* Si₀.₈₇₅Ge₀.₀₆₂₅Sn₀.₀₆₂₅–Ge₀.₄₃₇₅Si₀.₅₆₂₅ heterointerface grown on Ge(001): ML-HSE06 + spin-orbit coupling (remark: this method failed a lab check) conduction band offset of the second layer with respect to the first layer 0.19 eV
* CuSc₆RbGe₃Se₁₆ [I4₁/a], hydrogen interstitial defect (Hᵢ): ML-r2SCAN+rVV10 with HSE06 band edges (remark: further charges may be stable) ε(0/−) − E_v 1.25 eV